Estimated by a model fitted to DFT

Al2O3, interstitial Co atoms with charge +2, θ-phase
functional: estimated r2SCAN
diffusion barrier: 0.47 eV

SiGe, ordered as zinc blende (the real alloy is random), O on Si's site next to interstitial Si
functional: ML-HSE06
fixed-charge binding energy (q = -1): 2.85 eV

alpha-quartz GeO2 in P3121, C on the O sublattice immediately neighbouring substitutional C on the O site
functional: surrogate HSE06
equilibrium binding energy at the host's own trapped hole's level: -0.69 eV

InGaZnO4 in P2/m, Al on Zn's site next to Nb on Ga's site, an ordered alloy
functional: estimated HSE06
binding energy of the pair in charge state +3: -0.54 eV

rhombohedral LaAlO3, single Zn atom replacing La immediately neighbouring Mg on the La sublattice
functional: ML-estimated HSE06
binding energy (positive if they attract) (Mg_La(-1) + Zn_La(0) → Mg_La–Zn_La(-1)): 0.29 eV

2H-AlN, nearest-neighbour configuration of Ag occupying one Al site and interstitial K
functional: ML-estimated HSE06
binding energy of the -1 complex: 1.58 eV

4H-SiC in P63mc, Be occupying one Si site next to Ga at a site normally held by C
functional: ML-HSE06
remark: shallow levels aren't counted
ε(0/-1) above the valence band maximum: 1.19 eV

HfZrO4 in Pc, nearest-neighbor pair of Sr replacing a Hf atom and Na replacing a Hf atom, an ordered alloy
functional: estimated HSE06
binding energy of the pair in charge state -5: -0.81 eV

rutile SnO2 in P42/mnm, carbon in place of one oxygen atom paired with a Ca_Sn substitution
functional: ML-HSE06
remark: shallow levels aren't counted
+4/+2 level relative to the VBM: 1.58 eV

cubic BN, Ni-on-B substitution directly beside the Li_B substitutional defect
functional: surrogate HSE06
binding energy of the +1 complex: 1.72 eV

2H-MoS2, Fe on Mo's site next to Sn on Mo's site
functional: ML-predicted HSE06
fixed-charge binding energy for Fe_Mo(0) + Sn_Mo(-2) → Fe_Mo–Sn_Mo(-2): -0.13 eV

bixbyite In2O3, S on the O site beside an I_O substitution
functional: ML-estimated HSE06
complex binding energy, I_O(+1) + S_O(0) → I_O–S_O(+1): 0.28 eV